Neural-network predictions for known or invented materials

Calculations on ZnSe2 (P4_2/m, No. 84) with ML-r²SCAN and r²SCAN+rVV10 yield a static permittivity of 9.8.